According to ML-r²SCAN+rVV10, non-crystalline Al2O3–Lu2O3–MgO–La2O3 (72.9 mol% Al2O3, 9.3 mol% Lu2O3, 13.1 mol% MgO, 4.7 mol% La2O3) (remark: a learned potential made the glass) has a ⟨CN_cation⟩ of 4.8.